Source of all values: a machine-learned model estimating the named method's output, not calculations or measurements. Some random noise has been added.

If you need the interfacial dopant segregation energy for Na (bcc) on Si (100) with the Pt interstitial at the interface (remark: an idealized interface), surrogate DFT-r2SCAN gives -1.79 eV.
What does surrogate DFT-HSE06 give for the association energy for neutral defects (energy cost of separating the pair) of interstitial Co next to interstitial Hf in ceria (CeO2) (Fm-3m)? 0.7 eV.
The surrogate DFT-HSE06 data give the binding energy (positive if they attract) (between neutral defects) for the Mg_Al-Ni_Al complex in θ-Al₂O₃ as 1.1 eV.
Density functional theory with surrogate DFT-HSE06 puts the binding energy Eb (neutral defects, > 0 is attractive) for the ruthenium interstitial next to the hafnium interstitial (Ruᵢ–Hfᵢ) in ZB InP at about 2.1 eV.
